Output of a DFT surrogate for possibly hypothetical materials (not first-principles results)

Task: estimate the ML model of a dielectric-dependent hybrid with spin–orbit coupling result for the PbZrO3/BaGeO3 heterojunction (substrate: SrTiO3(001)) (remark: this method failed a lab check).
Answer: barrier height for electrons going from PbZrO3 to BaGeO3 -2.27 eV